{"formula": "TiRe(110) [Pm3̄m] on top of BaTiO₃(100) [P4mm]", "xc": "ML-r²SCAN+rVV10", "remark": "this method failed a lab check", "ideal work of separation [J/m2]": 2.7}